Ba3SnO(110)/t-ZrO2(101) stack
functional: ML-r²SCAN+rVV10
remark: this method failed a lab check
work of separation: 0.61 J m-2

Rb2S(111)/Ge(110) stack, fit 2
functional: ML-r²SCAN+rVV10
remark: this method failed a lab check
work of separation: 0.26 J m-2

ScRh3(110)/AlGaN2(010) [wurtzite (10-10)] stack
functional: ML-r²SCAN+rVV10
remark: this method failed a lab check
work of separation: 2.83 J m-2

Na2Te(111)/polar orthorhombic ZrO2(210) stack
functional: ML-r²SCAN+rVV10
remark: this method failed a lab check
work of separation: 0.82 J m-2

SrHCl(001)/Cu(100) stack, fit 3
functional: ML-r²SCAN+rVV10
remark: this method failed a lab check
work of separation: 0.64 J m-2

Pnnm RuSb2(010) on R-3 CaPtF6(01-12)
functional: ML-r²SCAN+rVV10
remark: this method failed a lab check
work of separation: 0.49 J m-2

YSi(111)/PbTi3O7(001) stack
functional: ML-r²SCAN+rVV10
remark: this method failed a lab check
work of separation: 1.75 J m-2

BiAlO3(11-20)/ZnO(0001)A stack
functional: ML-r²SCAN+rVV10
remark: this method failed a lab check
work of separation: 2.25 J m-2